# Values estimated by a neural network for materials that may not exist (not simulated directly)

Compound & Method & Remark & Barrier height Φ_Bn [eV] \\
\hline
cubic FeCo(110) on an orthorhombic CaSO4(010) substrate & ML-r2SCAN+rVV10 with HSE06 band edges & this method failed a lab check & 3.57 \\